ML estimates

We ran ML-r2SCAN and r2SCAN+rVV10 on Ca12P5At15Au2 (space group Pc, No. 7) and found that its static dielectric constant κ is 11.1.

We ran ML-r2SCAN+U+rVV10 on the (01-12) surface of RbCu(YO3)(SeO3) (space group R3) and found that its surface energy γ is 0.59 J m⁻².

When Mn9BeFe2Ge4B16 (space group Fm-3m, No. 225) is calculated with ML-r²SCAN, the predicted electronic band gap is 0.00 eV.

When the Pt2Si3(0001)/NiBr2(0001) contact is calculated with ML-r2SCAN+rVV10 with HSE06 band edges (remark: this method failed a lab check), the barrier height Φ_Bn is 1.07 eV.

When a (0 1 0)-oriented orthorhombic scandium molybdate surface is calculated with ML-r²SCAN, the valence band maximum below the vacuum level is 8.69 eV.

When YHfSc4GePd8 (space group R-3m, No. 166) is calculated with ML-r²SCAN, the E_form is -0.85 eV/atom.

When ScZnGaAl4 (space group P4/mmm, No. 123) is calculated with ML-r²SCAN, the plasma frequency ω_p is 6.36 eV.

We ran ML-r²SCAN on a crystalline MoAlN2 gate electrode on amorphous SiO2 (remark: a learned potential made the glass) and found that its rigid work of separation is 1.42 J m⁻².

When interstitial H in Ag2InAlTe4 (space group I-4) (in the growth that favours it most) is calculated with ML-r2SCAN+rVV10 with HSE06 band edges (remark: further charges may be stable), the formation energy ΔE_f with the Fermi level at the center of the bandgap is 1.80 eV.

When VNi2Ga (space group Fm-3m, No. 225) is calculated with ML-r²SCAN, the room-temperature resistivity is 94 micro-ohm cm.

We ran ML-HSE on a missing magnesium atom in MgZnOS (space group R3m, No. 160) (remark: further charges may be stable) and found that its (0/-1) thermodynamic transition level above the valence band edge is 1.04 eV.

We ran ML-r2SCAN+rVV10 with HSE06 band edges on Na3As(0001) deposited on Ba3V2O8(01-12) and found that its valence band offset ΔE_v (positive if lower in Ba3V2O8) is 4.21 eV.

When Ba6SiGeO10 (space group P-62m, No. 189) is calculated with ML-r²SCAN, the r2SCAN high-frequency relative permittivity is 3.48.

We ran ML-r2SCAN+rVV10 with HSE06 band edges on TaN(110)/single-layer WSi2N4 (remark: this method failed a lab check) and found that its barrier height Φ_Bn is 0.46 eV.

When TiO(SeO4) (space group P4/n, No. 85) is calculated with ML-r2SCAN+U+rVV10, the E_form is -1.82 eV/atom.

When glassy La-Zr-Ta-O (cation ratio La:Zr:Ta = 62:22:16) is calculated with ML-r2SCAN+rVV10 (remark: a learned potential made the glass), the formation energy per atom is -3.65 eV/atom.

When a (1 1 0)-oriented CaSnGeO5 surface (space group C2/c, No. 15) is calculated with ML-r²SCAN, the valence band maximum below the vacuum level is 6.80 eV.

When LaGe2In (space group P4/mmm) is calculated with ML-r²SCAN, the shear elastic modulus is 37.5 GPa.

We ran ML-r²SCAN on a (2 0 -1)-oriented KSb5S8 surface (space group C2/m, No. 12) and found that its valence band maximum below the vacuum level is 4.82 eV.

When La8Sn (space group C2/m, No. 12) is calculated with ML-r²SCAN, the predicted electronic band gap is 0.00 eV.

We ran ML-r²SCAN on zirconium(IV) carbonate (space group P3121, No. 152) and found that its electron band mass is 1.69 m_0.

We ran ML-r²SCAN on a BiOs gate electrode on amorphous ZrO2 (remark: a learned potential made the glass; this method failed a lab check) and found that its effective gate work function φ_m,eff is 4.27 eV.

When β-AlGaO3/β-Ga2O3 on β-Al1.25Ga0.75O3(−201) is calculated with an ML model of a dielectric-dependent hybrid with spin–orbit coupling (remark: this method failed a lab check), the conduction band offset ΔE_c (positive if lower in β-AlGaO3) is -0.92 eV.

We ran ML-r²SCAN on Mn6Cr9Pd5N5 (space group Amm2, No. 38) (remark: without LO-TO splitting) and found that its highest optical phonon frequency at Γ is 679 cm^-1.